Surrogate-model predictions

Calculations on N at the O position adjacent to S at the O position in HfO₂ (hafnium(IV) oxide) [Pca2₁] with ML-predicted DFT-HSE06 (remark: shallow levels aren't counted) yield a transition level (+/3+) above Ev of 1.94 eV.